Estimated by a model fitted to DFT

At the ML-predicted r2SCAN+rVV10 level, P4/nmm TmOI(001) on Pnma CaTiO3(010) shows a separation work of 0.45 J/m2.
According to ML-predicted r2SCAN+rVV10, a Ta$_5$N$_6$(0001)/TaN(11-20) [P-6m2] stack has a separation work of 3.09 J/m2.
At the ML-predicted r2SCAN+rVV10 level, an AgInSe$_2$(110)/AgAlTe$_2$(110) stack shows a separation work of 0.88 J/m2.
According to ML-predicted r2SCAN+rVV10, a K(110)/Pd$_2$B(101) stack has a separation work of 1.42 J/m2.
According to ML-predicted r2SCAN+rVV10, a NiGe(001)/CoSi$_2$(110) stack has a separation work of 2.53 J/m2.
At the ML-predicted r2SCAN+rVV10 level, a MgTe(10-10)/AgScO$_2$(01-12) stack shows a separation work of 0.66 J/m2.
According to ML-predicted r2SCAN+rVV10, Ibam V6Si5(010) on P4/nmm InBi(001) has a separation work of 1.55 J/m2.
According to ML-predicted r2SCAN+rVV10, a ZrPtGe(001)/CaAg(001) stack has a separation work of 2.26 J/m2.
At the ML-predicted r2SCAN+rVV10 level, a Ta$_2$Se$_3$(10-1)/BeS(110) stack (remark: this method failed a lab check: work of separation) shows a separation work of 0.29 J/m2.
At the ML-predicted r2SCAN+rVV10 level, a CoGe(110)/Mo$_2$C(101) stack shows a separation work of 4.19 J/m2.
According to ML-predicted r2SCAN+rVV10, a ScCl$_3$(0001)/ZrS$_2$(0001) stack has a separation work of 0.24 J/m2.
At the ML-predicted r2SCAN+rVV10 level, a V$_3$B$_2$(201)/MoSi$_2$(001) stack shows a separation work of 4.03 J/m2.
At the ML-predicted r2SCAN+rVV10 level, I4/mcm Hf2Ge(112) on Pm-3m VRh3(110) shows a separation work of 4.8 J/m2.
At the ML-predicted r2SCAN+rVV10 level, Cmcm CaTi2O4(021) on I41/amd MoB(001) shows a separation work of 3.36 J/m2.
At the ML-predicted r2SCAN+rVV10 level, a DyH$_2$(110)/In$_4$Sn$_3$O$_{12}$(001) stack (remark: this method failed a lab check: work of separation) shows a separation work of 2.64 J/m2.
According to ML-predicted r2SCAN+rVV10, a Mo$_2$N(001)/InAs(110) stack (remark: this method failed a lab check: work of separation) has a separation work of 1.49 J/m2.
According to ML-predicted r2SCAN+rVV10, a ScB$_{12}$(111)/Ti(0001) stack has a separation work of 8.68 J/m2.
According to ML-predicted r2SCAN+rVV10, a CaAg(010)/KNO$_3$(11-20) stack (remark: this method failed a lab check: work of separation) has a separation work of 1.05 J/m2.
According to ML-predicted r2SCAN+rVV10, a Ru(0001)/K-terminated cubic perovskite-structured KMgF$_3$(001) stack (remark: this method failed a lab check: a work of adhesion's change between two substrates) has an ideal work of separation (W$_{sep}$) of 0.36 J/m2.
At the ML-predicted r2SCAN+rVV10 level, a V$_3$Sb(110)/HfN(100) stack shows a separation work of 4.2 J/m2.
According to ML-predicted r2SCAN+rVV10, a ZrW$_2$(110)/Pt$_3$Si(10-1) stack has a separation work of 5.52 J/m2.
At the ML-predicted r2SCAN+rVV10 level, a TaNi$_3$(001)/AlGaN$_2$(010) [wurtzite (10-10)] stack (remark: this method failed a lab check: work of separation) shows a separation work of 2.81 J/m2.
According to ML-predicted r2SCAN+rVV10, a TaB$_2$(0001)/KF(100) stack (remark: this method failed a lab check: work of separation) has a separation work of 0.38 J/m2.
According to ML-predicted r2SCAN+rVV10, a Ni$_2$B(110)/RbYS$_2$(0001) stack (remark: this method failed a lab check: work of separation) has a separation work of 0.45 J/m2.
According to ML-predicted r2SCAN+rVV10, a TiSe(10-10)/Zr$_9$S$_2$(001) stack has a separation work of 2.42 J/m2.
At the ML-predicted r2SCAN+rVV10 level, a Ta$_5$B$_6$(010)/cubic C(111) stack (remark: this method failed a lab check: work of separation) shows a separation work of 5.92 J/m2.
According to ML-predicted r2SCAN+rVV10, a NbTe$_4$(111)/RuSb$_2$(110) stack (remark: this method failed a lab check: work of separation) has a separation work of 1.05 J/m2.
At the ML-predicted r2SCAN+rVV10 level, I4/mcm Nb5Ge3(211) on P63/mmc TlInS2(0001) (remark: this method failed a lab check: work of separation) shows a separation work of 1.16 J/m2.
At the ML-predicted r2SCAN+rVV10 level, a Ti$_9$Se$_2$(010)/PdGe(111) stack shows a separation work of 2.34 J/m2.
According to ML-predicted r2SCAN+rVV10, a NiSi(001)/CuBS$_2$(101) stack (remark: this method failed a lab check: work of separation) has a separation work of 1.75 J/m2.
At the ML-predicted r2SCAN+rVV10 level, Pm-3m TiRu(110) on Fm-3m K2Pt(110) (remark: this method failed a lab check: work of separation) shows a separation work of 1.8 J/m2.
According to ML-predicted r2SCAN+rVV10, an YGe$_3$(010)/InAs(110) stack (remark: this method failed a lab check: work of separation) has a separation work of 1.46 J/m2.